Please note that all values here are machine-learned estimates of the indicated method's results, not actual calculations or measurements. Some random noise has been added.

In the estimated DFT (r2SCAN) description of Ag (111) bonded to sinoite-structured Si2N2O (010) with sulfur at a coverage of 0.83 ML in between (remark: not checked against measurements), the impurity-modified work of separation is about 0.4 J m-2.
With the estimated DFT (r2SCAN) functional, the work of separation for TiSi2 (111) (C49 type) covered first with 4.9e14 atoms/cm² of oxygen and then with Ag (111) (remark: not checked against measurements) works out to 0.97 J m-2.
Modelling the La (111)-on-rock salt-structured HfC (001) interface carrying boron at 8.2 atoms per nm² (remark: this method has passed no lab check, and failed one on pairs that react) with estimated r2SCAN+rVV10, one finds that the relaxed separation work is 2.7 J m-2.
Property: relaxed separation work; system: CuAu (101) bonded to B-terminated aluminium diboride-structured NbB2 (0001) with fluorine at 0.56 monolayer coverage in between (remark: not checked against measurements); estimated DFT (r2SCAN) value: 0.25 J m-2.
For shcherbinaite-structured V2O5 (001) coated with Cu (111), with magnesium impurities at 8.6e14 cm⁻² at the boundary (remark: not checked against measurements), the estimated DFT (r2SCAN) relaxed work of separation (impurity left on the energetically preferred surface) is 1.11 J m-2.
Estimated relaxed work of separation (impurity left on the energetically preferred surface) for the interface between TiAl (101) and anti-CdI2-structured Ta2C (01-12) containing an amount of nitrogen equivalent to 0.62 ML (remark: not checked against measurements) (estimated DFT (r2SCAN)): about 3.0 J m-2.
Estimated r2SCAN+rVV10 puts the interfacial work of separation for Al3Sc (111)/Al-terminated 211 MAX-structured Ta2AlC (0001) with carbon at a dose of 1.2e15 cm^-2 between film and substrate (remark: this method has passed no lab check, and failed one on pairs that react) at 2.5 J m-2.
What does estimated r2SCAN+rVV10 give for the relaxed work of separation of an overlayer of Ag (111) on Hf-terminated aluminium diboride-structured HfB2 (0001) with boron at 0.89 monolayer coverage at the buried interface (remark: this method has passed no lab check, and failed one on pairs that react)? about 2.52 J m-2.
For a system consisting of TiAl (101) deposited over nitrogen at 0.90 monolayer coverage on HfO2 (-111) (baddeleyite type) (remark: this method failed a lab check: a work of adhesion's change between two substrates), the estimated r2SCAN+rVV10 relaxed work of adhesion is 1.8 J m-2.
Going by estimated DFT (r2SCAN), the work of separation (relaxed separated slabs minus the joined interface, per unit area, with the impurity on its preferred side) for a film of Ir (111) on B-type pentoxide-structured Nb2O5 (110) with hydrogen at 8.2 atoms per nm² at the interface (remark: not checked against measurements) should be 0.5 J m-2.
The estimated DFT (r2SCAN) number for the interfacial work of separation (both surfaces relaxed, impurity retained by the one that binds it more strongly) of an interface holding carbon at a coverage of 0.67 ML between Cu (111) and Fe2P-structured Pd2Si (10-11) (remark: not checked against measurements) is 1.11 J m-2.
In the case of rock salt-structured KCl (001) coated with Sb (0001), with an amount of nitrogen equivalent to 1 ML at the boundary (remark: this method failed a lab check: a work of adhesion's change between two substrates), the impurity-modified work of separation from estimated r2SCAN+rVV10 is 0.2 J m-2.
Estimated r2SCAN+rVV10 predicts the relaxed work of separation (cost per unit area of detaching the film, with the impurity on the more favourable face) for RuAl (110) on Al2O3 (100) (β-gallia type) with a sheet density of 6.1e14 hydrogen atoms per cm² trapped beneath the film (remark: this method failed a lab check: a work of adhesion's change between two substrates) to be 0.57 J m-2.
Checked the estimated r2SCAN+rVV10 separation energy per unit area (after relaxation, impurity kept on the side that minimizes the energy) for the interface between Pd (111) and delafossite-structured PdCoO2 (01-12) containing 12.6 atoms/nm² of carbon (remark: this method has passed no lab check, and failed one on pairs that react) and got 1.9 J m-2.
We report the estimated DFT (r2SCAN) work of separation after relaxation for Pb (001)/N-terminated antiperovskite-structured Ti3AlN (001) with oxygen at a dose of 1.2e15 cm^-2 between film and substrate (remark: not checked against measurements) as 0.08 J m-2.
Applied to Ir (001) deposited over 1.2e15 titanium atoms per square centimetre on B-type pentoxide-structured Ta2O5 (110) (remark: not checked against measurements), estimated DFT (r2SCAN) gives the relaxed work of adhesion as 2.5 J m-2.
The predicted relaxed work of adhesion for Sc (0001) deposited over 12.4 atoms/nm² of fluorine on In2O3 (110) (bixbyite type) (remark: this method failed a lab check: a work of adhesion's change between two substrates), using estimated r2SCAN+rVV10, is 4.99 J m-2.
